Predictions of a model fitted to DFT for possibly hypothetical materials (not first-principles results)

[ML-r2SCAN+rVV10] Rh3Sb4 (C2/m), (001) surface plane: surface energy = 1.1 J/m²
[ML-DFT (r2SCAN)] Ti2PbC (P63/mmc), (11-24) surface: surface energy = 1.6 J/m²
[ML-r2SCAN+U] NiGaAlO4 (Imma), (101) surface plane: surface energy = 2.0 J/m²
[ML-DFT (r2SCAN)] Ba6Ti2Si6Ge4P3 (Cmm2), (111) surface: surface energy = 0.6 J/m²
[ML-RPBE] tin monocarbide (F-43m), (111) surface plane: surface energy = 1.7 J/m²
[ML-DFT (r2SCAN)] Zr12Sc10Al3Co4Si5 (R-3), (21-31) surface: surface energy = 1.8 J/m²
[ML-DFT (r2SCAN)] Pb3SiO8 (Immm), (001) surface plane: surface energy = 0.7 J/m²
[ML-DFT (r2SCAN)] KBiF4 (Pnma), (013) surface plane: surface energy = 0.4 J/m²